A fitted model's guesses for materials that may not exist (not simulated directly):

Calculations on Ba2SiS4 (P21/c) with ML-r²SCAN+rVV10 shifted to the HSE06 gap yield an E$_{onset}$ (direct absorption, α = 1/μm) of 4.30 eV.

Calculations on ZnAl$_{4}$As$_{4}$S (R3m) with ML-r²SCAN shifted to the HSE06 gap yield an E$_{onset}$ (direct absorption, α = 1/μm) of 2.84 eV.

With ML-r²SCAN shifted to the HSE06 gap, we obtain for Be3GaAs3 (Pnma) an E$_{onset}$ (direct absorption, α = 1/μm) of 1.77 eV.

With ML-r²SCAN+rVV10 shifted to the HSE06 gap, we obtain for potassium arsenide (KAs) (I4/mcm) an E$_{onset}$ (direct absorption, α = 1/μm) of 1.46 eV.

With ML-r²SCAN+rVV10 shifted to the HSE06 gap, we obtain for Rb3La3PaS8 (R-3m) an E$_{onset}$ (direct absorption, α = 1/μm) of 1.92 eV.

With ML-r²SCAN shifted to the HSE06 gap, we obtain for strontium gadolinium oxide (Sr$_{3}$Gd$_{4}$O$_{9}$) (R32) an E$_{onset}$ (direct absorption, α = 1/μm) of 4.94 eV.

With ML-r²SCAN shifted to the HSE06 gap, we obtain for YPuNaZrO$_{6}$ (F$\bar{4}$3m) an E$_{onset}$ (direct absorption, α = 1/μm) of 3.56 eV.

Calculations on NaGdBa2Cl8 (I422) with ML-r²SCAN shifted to the HSE06 gap yield an E$_{onset}$ (direct absorption, α = 1/μm) of 6.17 eV.

With ML-r²SCAN+rVV10 shifted to the HSE06 gap, we obtain for P8H11F2Br3O4 (P-1) an E$_{onset}$ (direct absorption, α = 1/μm) of 4.56 eV.

Calculations on MnGeSb$_{2}$ (I$\bar{4}$2d) with ML-r²SCAN shifted to the HSE06 gap + spin-orbit coupling yield an E$_{onset}$ (direct absorption, α = 1/μm) of 1.03 eV.

Calculations on Ca5Si2Sb2O11F2 (P21/m) with ML-r²SCAN shifted to the HSE06 gap yield an E$_{onset}$ (direct absorption, α = 1/μm) of 4.55 eV.

Calculations on VIrCl6 (C2) with ML-r²SCAN+rVV10 shifted to the HSE06 gap yield an E$_{onset}$ (direct absorption, α = 1/μm) of 2.22 eV.

With ML-r²SCAN+rVV10 shifted to the HSE06 gap, we obtain for As$_{2}$OS$_{2}$ (P1) an E$_{onset}$ (direct absorption, α = 1/μm) of 2.15 eV.

With ML-r²SCAN shifted to the HSE06 gap, we obtain for Ca$_{5}$Mn$_{5}$Se$_{3}$S$_{2}$O$_{5}$ (P2$_{1}$) an E$_{onset}$ (direct absorption, α = 1/μm) of 3.34 eV.

With ML-r²SCAN shifted to the HSE06 gap, we obtain for strontium zinc molybdenum nitride (Sr$_{2}$ZnMoN$_{4}$) (Pmn2$_{1}$) an E$_{onset}$ (direct absorption, α = 1/μm) of 3.05 eV.

With ML-r²SCAN+rVV10 shifted to the HSE06 gap, we obtain for O20H14As2 (P-1) an E$_{onset}$ (direct absorption, α = 1/μm) of 6.70 eV.

With ML-r²SCAN shifted to the HSE06 gap, we obtain for sodium cobalt selenide (NaCoSe$_{2}$) (R3m) an E$_{onset}$ (direct absorption, α = 1/μm) of 1.91 eV.

Calculations on Ac3Cd3B2SbO9 (P21) with ML-r²SCAN shifted to the HSE06 gap yield an E$_{onset}$ (direct absorption, α = 1/μm) of 2.23 eV.

With ML-r²SCAN shifted to the HSE06 gap, we obtain for LiCaUO4Cl (Cmmm) an E$_{onset}$ (direct absorption, α = 1/μm) of 4.31 eV.

With ML-r²SCAN shifted to the HSE06 gap, we obtain for barium niobium oxide (Ba$_{5}$Nb$_{4}$O$_{15}$) (P$\bar{3}$c1) an E$_{onset}$ (direct absorption, α = 1/μm) of 4.56 eV.

With ML-r²SCAN shifted to the HSE06 gap, we obtain for BaZnSn(PO$_{4}$)$_{2}$ (P$\bar{1}$) an E$_{onset}$ (direct absorption, α = 1/μm) of 4.88 eV.

With ML-r²SCAN+rVV10 shifted to the HSE06 gap, we obtain for Ba$_{5}$Li$_{4}$Mg$_{3}$ZnF$_{15}$ (P$\bar{1}$) an E$_{onset}$ (direct absorption, α = 1/μm) of 2.35 eV.

With ML-r²SCAN shifted to the HSE06 gap, we obtain for Nd$_{3}$SbO$_{3}$ (C2/m) an E$_{onset}$ (direct absorption, α = 1/μm) of 1.47 eV.

Calculations on C$_{3}$F$_{19}$NK$_{2}$O$_{12}$P$_{2}$ (P$\bar{1}$) with ML-r²SCAN+rVV10 shifted to the HSE06 gap yield an E$_{onset}$ (direct absorption, α = 1/μm) of 5.21 eV.

Calculations on mercury dysprosium sulfide (HgDy$_{2}$S$_{4}$) (Fd$\bar{3}$m) with ML-r²SCAN shifted to the HSE06 gap yield an E$_{onset}$ (direct absorption, α = 1/μm) of 1.43 eV.

Calculations on calcium uranium oxide (Ca$_{2}$UO$_{5}$) (P2$_{1}$/c) with ML-r²SCAN shifted to the HSE06 gap yield an E$_{onset}$ (direct absorption, α = 1/μm) of 4.38 eV.

Calculations on sodium zirconium vanadium selenide (Na$_{3}$ZrV$_{2}$Se$_{6}$) (C2/m) with ML-r²SCAN shifted to the HSE06 gap yield an E$_{onset}$ (direct absorption, α = 1/μm) of 1.25 eV.

With ML-r²SCAN shifted to the HSE06 gap, we obtain for CsRb$_{4}$Au$_{5}$ intermetallic (P4/mmm) an E$_{onset}$ (direct absorption, α = 1/μm) of 2.07 eV.

With ML-r²SCAN+rVV10 shifted to the HSE06 gap, we obtain for Rb$_{2}$TiSeS$_{2}$ (Cmcm) an E$_{onset}$ (direct absorption, α = 1/μm) of 2.04 eV.

Calculations on CaLaCoGdO$_{6}$ (P$\bar{1}$) with ML-r²SCAN+U shifted to the HSE06 gap yield an E$_{onset}$ (direct absorption, α = 1/μm) of 2.78 eV.

With ML-r²SCAN+U shifted to the HSE06 gap, we obtain for neptunium molybdenum oxide (NpMo$_{2}$O$_{6}$) (C2/m) an E$_{onset}$ (direct absorption, α = 1/μm) of 1.22 eV.

Calculations on Sb$_{2}$P$_{3}$N$_{7}$ (P$\bar{4}$2$_{1}$m) with ML-r²SCAN+rVV10 shifted to the HSE06 gap yield an E$_{onset}$ (direct absorption, α = 1/μm) of 3.08 eV.